Machine-learning estimates, not calculations

At the surrogate HSE06 hybrid DFT level, a vanadium interstitial defect neighboring a F dopant on an O site in sapphire (aluminum oxide) shows a pair binding energy (F(O)^- + vanadium(i)^- -> (F(O)-vanadium(i))^2-, positive = bound) of 2 eV. According to estimated HSE06 hybrid DFT, the v(Hf)-Al(Hf) complex in baddeleyite-type hafnia has a pair binding energy (neutral defects, positive = bound) of 1.17 eV. According to surrogate HSE06 hybrid DFT, the Li(i)-Si(O) complex in ordered Hf0.5Zr0.5O2 (space group Pc, no. 7) (an ordered alloy) has a pair binding energy (Si(O)^2- + Li(i)^+ -> (Si(O)-Li(i))^-, positive = bound) of 0.68 eV. At the surrogate HSE06 hybrid DFT level, Nb on W's site next to Y on W's site in 2H-WS2 (space group P63/mmc) shows a pair binding energy (Nb(W)^- + Y(W)^0 -> (Nb(W)-Y(W))^-, positive = bound) of 0.11 eV. At the ML-estimated HSE06 hybrid DFT level, the W(Hf)-Ti(Hf) complex in hafnon (hafnium orthosilicate) shows a pair binding energy (Ti(Hf)^- + W(Hf)^2- -> (Ti(Hf)-W(Hf))^3-, positive = bound) of -0.24 eV. According to ML-HSE06 hybrid DFT, P on Ge's site next to interstitial N in diamond-cubic Ge (space group Fd-3m) has a pair binding energy (P(Ge)^+ + N(i)^- -> (P(Ge)-N(i))^0, positive = bound) of 0.91 eV. At the estimated HSE06 hybrid DFT level, the Pt(C)-B(C) complex in carbon (space group Fd-3m, no. 227) shows a pair binding energy (B(C)^- + Pt(C)^+ -> (B(C)-Pt(C))^0, positive = bound) of 1.81 eV. At the estimated HSE06 hybrid DFT level, the Na(i)-Zn(Si) complex in low quartz (silicon dioxide) shows a pair binding energy (Zn(Si)^2- + Na(i)^+ -> (Zn(Si)-Na(i))^-, positive = bound) of 2.64 eV.